compound & space group & system & theory & remark & result \\
\hline
CsPbBr3(010) [Pnma]/La2Hf2O7(110) [Fd-3m] & - & - & ML-r2SCAN+rVV10 & this method failed a lab check & separation work 0.62 J/m2 \\
amorphous Nb49Mg40Ga11 oxide & - & - & ML-r2SCAN+rVV10 & a learned potential made the glass & energy of formation -2.82 eV per atom \\
Ag4MoTeO8 & F-43m, no. 216 & (110) face, from the bulk band edges & ML-HSE06 & - & ionization energy 6.74 eV \\
SnRu2C6O6F6 & P2_12_12_1, no. 19 & at 300 kelvin & ML-r2SCAN & - & κ_lat without phonon-isotope scattering 0.64 W/m-K \\
V6GeAs & Pm-3 & As and V on each other's sites, charge: 0 & ML-r2SCAN+rVV10 & - & energy required to interchange two atoms on nearby lattice sites 2.00 eV \\
HgCd2Se3 & Cc, no. 9 & Hg-site Pd & ML-HSE06 & further charges may be stable & acceptor ionization energy (0/-) 0.88 eV \\
MnCoNi2 & P4/mmm, no. 123 & - & ML-r2SCAN & - & intraband plasma frequency 6.32 eV \\
Mg2Cu/CdS(10-10) Schottky junction & - & - & ML-r2SCAN & - & interface energy E_int -0.79 J/m2 \\
Ba3ZrO5 & P-4n2, no. 118 & at 300 kelvin & ML-r2SCAN+rVV10 & - & κ_lat without phonon-isotope scattering 1.41 W/m-K \\
Y2Pd4Ga3 & Cmce, no. 64 & (112) face & ML-r2SCAN & - & surface energy γ 1.31 J/m2 \\
MgBeS2 & I-42d, no. 122 & - & ML-r2SCAN & - & optical dielectric constant calculated with r2SCAN 4.39 \\
TaIr/BAs(001) Schottky junction & - & - & ML-r2SCAN with HSE06 band edges & this method failed a lab check & electron injection barrier 1.25 eV \\
V10H13O11Pr & P-1 & - & ML-HSE06 & 4f levels left out & estimated bandgap energy 1.78 eV \\
Ca9N7 & P-1, no. 2 & (21-1) face & ML-r2SCAN & - & vacuum work function 2.74 eV \\
LiIn2GaAs2Se2 & P-4m2, no. 115 & - & ML-r2SCAN and r2SCAN+rVV10 & - & static dielectric constant κ 11.4 \\
Sr2CO(AsO4)2 & C2/c, no. 15 & - & ML-HSE06 & - & estimated bandgap energy 5.60 eV \\
Zn2SnO4 & Cmmm & - & ML-r2SCAN & without LO-TO splitting & ω_max(Γ) 659 cm-1 \\
amorphous Zr81Al19 oxide & - & - & ML-r2SCAN+rVV10 & a learned potential made the glass & mass density ρ_m 5.17 g/cm3 \\
Ba0.5Pb0.5HfO3/Ba0.5Pb0.5Hf0.5Ti0.5O3 interface, pseudomorphic on K0.5Ag0.5TaO3(001) & - & - & an ML model of a dielectric-dependent hybrid+SOC & this method failed a lab check & valence band discontinuity ΔE_v (positive if higher in the first layer) -0.03 eV \\
crystalline Y3Mg on amorphous ZrO2 with 2 O/nm² between them & - & - & ML-r2SCAN & a learned potential made the glass; this method failed a lab check & EWF 3.44 eV \\
single-layer PbI2 in contact with Mg(10-10) & - & - & ML-r2SCAN+rVV10 with HSE06 band edges & this method failed a lab check & electron injection barrier -0.40 eV \\
amorphous arsenic-antimony-tellurium-selenium (29 at.% As, 19 at.% Sb, 36 at.% Te and 16 at.% Se) & - & - & ML-r2SCAN+rVV10 & a learned potential made the glass & energy of formation 0.03 eV per atom \\
Au3Cu/ZnO(10-10) Schottky junction & - & - & ML-r2SCAN & - & interface energy E_int 1.08 J/m2 \\
NaPO3 & Cm, no. 8 & - & ML-HSE06 & - & static dielectric constant κ 5.24 \\
Cs2Li2TiS4 & P4_2/mcm, no. 132 & Ti on the Li site, under the most favorable growth conditions for the defect & ML-r2SCAN+rVV10 with HSE06 band edges & further charges may be stable & formation energy ΔE_f with the Fermi level at the center of the bandgap 0.81 eV \\
KTlGe2Cl6 & C2/c & - & ML-r2SCAN+rVV10 & - & conduction-band effective mass 1.13 m₀ \\
Y3InGa3Pd9 & C2/m & - & ML-r2SCAN & - & α_V/3 at room temperature 13.0 ×10⁻⁶ K⁻¹ \\
Ni(100) [Fm-3m]/C(100) [Fd-3m], coincidence cell 3 & - & - & ML-r2SCAN+rVV10 & this method failed a lab check & separation work 5.22 J/m2 \\
Rb7CaSbTe3 & Immm, no. 71 & - & ML-r2SCAN+rVV10 & without LO-TO splitting & ω_max(Γ) 181 cm-1 \\
SrLaNi2O6 & Fm-3m, no. 225 & - & ML-HSE06 & - & estimated bandgap energy 0.00 eV \\
Ba3MgGe5O14 & C2, no. 5 & - & ML-r2SCAN+U & - & effective mass of holes 7.2 m₀ \\
R3c ZnSnO3(11-20) on Imma BaAg2(011), fit 2 & - & - & ML-r2SCAN+rVV10 & this method failed a lab check & separation work 1.88 J/m2 \\